Estimates from a network trained on simulations for known or invented materials (not simulated directly).

At the ML-r2SCAN level, Ca3Ga2W2O12 (Cm, No. 8) shows a G of 81 GPa.